Compound, Space group, System, Theory, Remark, Result
Fm-3m CaTe(100) on Fm-3m TiO2(111), -, -, ML-r2SCAN+rVV10 with HSE06 band edges, -, VBO (CaTe − TiO₂) 2.91 eV
junction between Ba₀.₅Sr₀.₅Sn₀.₅Ti₀.₅O₃ and SrZr₀.₇₅Ge₀.₂₅O₃ on SrTiO₃(001), -, -, an ML model of a dielectric-dependent hybrid+SOC, this method failed a lab check, CBO (SrZr₀.₇₅Ge₀.₂₅O₃ − Ba₀.₅Sr₀.₅Sn₀.₅Ti₀.₅O₃) 0.87 eV
AlFe₇Ge₄O₂₁Ti, "C2/m, no. 12", -, ML-r2SCAN+U and HSE06, -, static k value 15.1
MgIn2SnAs4, I-42m, interstitial C, "an ML model of the study of a defect (r2SCAN+rVV10, against HSE06's band edges)", further charges may be stable, defect formation energy at mid-gap under the most favorable growth conditions 4.50 eV
IrK₂O₁₂Te₃, "C2/m, no. 12", -, ML-r2SCANh, -, E_f -1.23 eV/atom
CaAl2As2O7, R-3c, (11-20) surface, ML-r2SCAN meta-GGA, -, VBM depth below vacuum 6.26 eV
HfMnSi, "Pc, no. 7", -, ML-r2SCAN meta-GGA, -, predicted electronic band gap 0.00 eV
lithium metaborate, "P-4m2, no. 115", -, ML-r2SCANh, -, high-frequency dielectric constant ε_∞ 2.82
AgAsO₆Te, "Imma, no. 74", -, ML-r2SCAN meta-GGA, -, incompressibility 151 GPa
MnSe₄V₂, "C2/m, no. 12", Mn-on-vanadium antisite (Mn_V), ML-r2SCAN with HSE06 band edges, further charges may be stable, (+/0) thermodynamic transition level above the valence band edge 0.40 eV
amorphous N46Ga29Ti25 oxide, -, -, ML-r2SCAN+rVV10, a learned potential made the glass, material density 3.85 g/cc
P₁₀Si₇Sr, "P1, no. 1", -, ML-r2SCAN meta-GGA, -, incompressibility 56 GPa
junction between In₀.₁₂₅Ga₀.₈₇₅As₀.₆₂₅P₀.₃₇₅ and In₀.₁₂₅Ga₀.₈₇₅As₀.₈₁₂₅Sb₀.₁₈₇₅ on In₀.₃₁₂₅Al₀.₆₈₇₅P(001), -, -, ML-HSE06+SOC, this method failed a lab check, VBO (In₀.₁₂₅Ga₀.₈₇₅As₀.₆₂₅P₀.₃₇₅ − In₀.₁₂₅Ga₀.₈₇₅As₀.₈₁₂₅Sb₀.₁₈₇₅) -0.53 eV
orthorhombic FeAl₃Si₂(001) on L12 Ni₃Si(100), -, -, ML-r2SCAN+rVV10, this method failed a lab check, interface separation energy 5.19 J/m^2
Fm-3m LiBr(100) on Imma Zn2SnO4(101) [spinel (111)], -, -, ML-r2SCAN+rVV10, this method failed a lab check, interface separation energy 0.84 J/m^2
Rb2Cu(O2)Br4, I4/mmm, -, ML-r2SCAN+rVV10, -, hole effective mass 2.01 m_0
trigonal Si₃N₄(10-10) on rhombohedral MgTiO₃(0001), -, -, ML-r2SCAN+rVV10, this method failed a lab check, interface separation energy 2.41 J/m^2
Au₂Ga₃W₃, "Pmmm, no. 47", -, ML-r2SCAN meta-GGA, -, predicted electronic band gap 0.00 eV
Sr5Hf2SnO11, P2, -, ML-r2SCAN meta-GGA, -, "isotope-pure κ_ph at T = 300 K, averaged over directions (BTE, r2SCAN) 2.42 W/m-K"
Al3Sc(111) on HfN(001) (rock salt structure), -, -, ML-r2SCAN+rVV10, this method failed a lab check, work of interfacial separation per unit area 2.17 J/m^2
Fe₂GaN₆YZr₂, "Cm, no. 8", (010) surface, ML-r2SCAN meta-GGA, -, VBM depth below vacuum 3.58 eV
Ag₆F₂O₈SSe, "F-43m, no. 216", -, ML-r2SCAN+rVV10, -, G-modulus 8.7 GPa
hexagonal yttrium indium oxide, "P6₃cm, no. 185", "H at an interstitial site (Hᵢ), in the growth regime where the defect forms most readily", ML-r2SCAN with HSE06 band edges, further charges may be stable, E_form (E_F at midgap) 0.08 eV
Ni3Bi4, C2/m, -, ML-rev-vdW-DF2, -, E_f -0.03 eV/atom
Ba₄I₃V₂, "P-3m1, no. 164", (0001) surface, ML-r2SCAN+rVV10, -, specific surface energy 0.23 J/m^2
stack of two VPSe₃ monolayers, -, -, ML-r2SCAN+rVV10, this method failed a lab check, separation work 0.281 J/m^2
A15 Nb₃Au(111)/trigonal SrMg₂As₂(0001), -, -, ML-r2SCAN+rVV10 with HSE06 band edges, this method failed a lab check, n-type Schottky barrier height 0.59 eV
barium pernitride, "C2/c, no. 15", (11-1) surface, ML-r2SCAN+D4, -, specific surface energy 0.65 J/m^2
orthorhombic FeSe₂(001) covered by rhombohedral NiBr₂(0001), -, -, ML-r2SCAN+rVV10 with HSE06 band edges, -, VBO (NiBr₂ − FeSe₂) -1.59 eV
tetragonal CuGaSe₂(101) covered by zinc-blende BN(110), -, -, ML-r2SCAN+rVV10 with HSE06 band edges, -, VBO (BN − CuGaSe₂) -2.38 eV
U(Gd₂O₄)₂·2H₂O, "C2/c, no. 15", -, ML-HSE06 hybrid DFT, -, predicted electronic band gap 3.37 eV
HgP₂, "C2/c, no. 15", "(100) surface, from the bulk band edges", ML-HSE06 hybrid DFT, -, VBM depth below vacuum 4.92 eV